Surrogate-model predictions

With ML-hybrid DFT (HSE06), we obtain for a nearest-neighbor Mn_i–Va_In pair in IGZO (InGaZnO4) [P2/m] (modeled as an ordered alloy) (remark: shallow levels aren't counted) an E(+1/0) - E_VBM of 1.21 eV.